Estimated by a model fitted to DFT

Within ML-estimated r²SCAN, migration of the W interstitial in tetragonal zirconium(IV) oxide (charge state +3) is found to have a migration barrier of 2.18 eV. P on As's site next to S on As's site in zinc-blende GaAs (space group F-43m) was studied in ML-predicted HSE, where its E_bind ((P_As–S_As)⁺ from P_As⁰ + S_As⁺, positive = bound) equals -0.01 eV. O on Si's site next to a vacancy of Ge in zinc-blende SiGe (space group F-43m) (an ordered alloy) was studied in surrogate HSE (remark: shallow levels aren't counted), where its acceptor ionization energy (0/-) equals 0.6 eV. The S_O-Al_Hf complex in ferroelectric orthorhombic hafnium(IV) oxide was studied in estimated HSE, where its E_bind (neutral defects, positive = bound) equals 1.99 eV. Within ML-estimated HSE, a vacancy of Zn next to interstitial vanadium (V, which isn't a vacancy) in InGaZnO4 (space group P2/m) (an ordered alloy) (remark: shallow levels aren't counted) is found to have a (2+/+) defect level above the top of the valence band of 0.27 eV. Pd migration by the interstitial mechanism in ZnO (space group P63mc) (wurtzite, charge +2) was studied in estimated HSE, where its migration barrier equals 0.99 eV. Within ML-estimated HSE, the Sr_Ga-In_Ga complex in beta-gallium sesquioxide is found to have an E_bind ((In_Ga–Sr_Ga)⁻ from In_Ga⁰ + Sr_Ga⁻, positive = bound) of -0.04 eV. Within estimated HSE, Be on Sc's site next to interstitial Mn in cubic Sc2O3 (space group Ia-3) is found to have an E_bind ((Be_Sc–Mnᵢ)⁰ from Be_Sc⁻ + Mnᵢ⁺, positive = bound) of 1.53 eV. As migration by the vacancy mechanism in Si (space group Fd-3m) (diamond-cubic, on Si's site, paired with a vacancy of Si, charge -2) was studied in surrogate HSE, where its migration barrier equals 1.11 eV. Within ML-predicted HSE, the Oᵢ-Li_Y complex in cubic yttrium sesquioxide (space group Ia-3) (remark: shallow levels aren't counted) is found to have a (2-/4-) defect level above the top of the valence band of 2.86 eV. The Fᵢ-V_B complex in h-boron nitride was studied in ML-estimated HSE, where its E_bind (Fermi energy at mid-gap, positive = bound) equals 2.11 eV. Within estimated HSE, the Sn_C-F_C complex in 4H-carborundum (remark: shallow levels aren't counted) is found to have an acceptor ionization energy (0/-) of 2.84 eV. The Co–vacancy pair moving on the N sublattice in rock-salt titanium(III) nitride was studied in surrogate r²SCAN, where its migration barrier equals 3.72 eV. Migration of the Mo interstitial in garnet Y₃Al₅O₁₂ (charge state 0) was studied in surrogate r²SCAN, where its migration barrier equals 0.95 eV. The Cu–vacancy pair moving on the Zn sublattice in zinc-blende ZnS (charge state -1) was studied in surrogate r²SCAN, where its migration barrier equals 1.4 eV. Migration of the Ru interstitial in bulk 2H-moly disulfide (charge state +2) was studied in surrogate r²SCAN, where its migration barrier equals 1.36 eV. Within ML-HSE, the Crᵢ-C_O complex in alpha-quartz silicon(IV) oxide is found to have an E_bind (neutral defects, positive = bound) of 3.69 eV. Within ML-predicted HSE, the Coᵢ-Al_Hf complex in ordered Hf₀.₅Zr₀.₅O₂ (space group Pc) (ordered alloy) (remark: shallow levels aren't counted) is found to have a (2+/+) defect level above the top of the valence band of 1.81 eV. The Niᵢ-La_Hf complex in hafnon (hafnium(IV) silicate) was studied in ML-HSE (remark: shallow levels aren't counted), where its (2+/+) defect level below the bottom of the conduction band equals 5.94 eV. Within ML-HSE, the Ge_C-Cl_C complex in cubic diamond (carbon) is found to have an E_bind ((Cl_C–Ge_C)²⁻ from Cl_C²⁻ + Ge_C⁰, positive = bound) of 1.34 eV. Within surrogate HSE, O migration by the interstitial mechanism in AlN (space group P63mc) (wurtzite, charge +2) is found to have a migration barrier of 2.47 eV. Within surrogate r²SCAN, vanadium migration by the interstitial mechanism in LiTaO3 (space group R3c) (rhombohedral, charge +5) is found to have a migration barrier of 3.02 eV. The F_O-C_O complex in cassiterite (tin(IV) oxide) was studied in surrogate HSE, where its E_bind ((C_O–F_O)⁷⁺ from C_O⁶⁺ + F_O⁺, positive = bound) equals -1.66 eV. The Oᵢ-Cᵢ complex in α-aluminum(III) oxide was studied in ML-estimated HSE (remark: shallow levels aren't counted), where its (4+/2+) defect level above the top of the valence band equals 1.57 eV.